Properties predicted by machine learning.

| Formula | Space group | Functional | Mean electron effective mass [m_e] |
|---|---|---|---|
| Ba4Ag4Si2Te9 | Pbam | ML-r2SCAN+rVV10 | 0.44 |
| SrLa2F8 | Cm, #8 | ML-r2SCAN meta-GGA | 26.4 |